Surrogate-model predictions

- silicon, Co_Si-Ge_Si complex: ML-estimated HSE06 binding energy (positive if they attract) (between neutral defects) 0.04 eV
- 4H-SiC (P63mc), S on C's site next to S on C's site: surrogate HSE06 (remark: shallow levels aren't counted) transition level above valence band (+1/0) 2.82 eV
- tetragonal ZrO2, Fe interstitial, q = +4: estimated r2SCAN migration energy 2.18 eV
- α-Al2O3, P-on-Al substitution in the first coordination shell of substitutional Nb on the Al site: surrogate HSE06 (remark: shallow levels aren't counted) transition level above valence band (-2/-3) 7.24 eV
- hexagonal La2O3, Y on La's site next to interstitial Cr: estimated HSE06 energy gain upon Y_La(0) + Cr_i(+1) → Y_La–Cr_i(+1) 0.27 eV
- monoclinic HfO2, nearest-neighbor pair of a missing hafnium atom and a La_Hf substitution: ML-HSE06 binding energy (attraction positive) for La_Hf(-1) + v_Hf(+1) → La_Hf–v_Hf(0) 1.34 eV
- wurtzite AlN (P63mc), nearest-neighbour pair of a single Ca atom replacing Al and the Sn_Al substitutional defect: ML-predicted HSE06 neutral complex dissociation energy 4.2 eV
- MgO (Fm-3m), C_Mg-N_O complex: estimated HSE06 binding energy (positive if they attract) (C_Mg(+2) + N_O(-1) → C_Mg–N_O(+1)) 3.42 eV
- HfZrO4 (Pc), Sr atom occupying a Hf site next to an extra, interstitial Cr atom, an ordered alloy: ML-estimated HSE06 binding energy for all-neutral constituents 5.38 eV
- wurtzite GaN, one O atom in place of a host N atom and interstitial Na side by side: ML-predicted HSE06 (remark: shallow levels aren't counted) energy of the +2/0 transition above the valence band top 3.04 eV
- cubic Y2O3 (Ia-3), single Al atom replacing Y next to an extra Li atom between lattice sites: ML-predicted HSE06 (remark: shallow levels aren't counted) +2/+1 thermodynamic level below the CBM 4.97 eV
- diamond, substitutional Br on the C site and Sb on the C sublattice on neighbouring sites: surrogate HSE06 binding energy (attraction positive) for Br_C(-1) + Sb_C(+1) → Br_C–Sb_C(0) 2.24 eV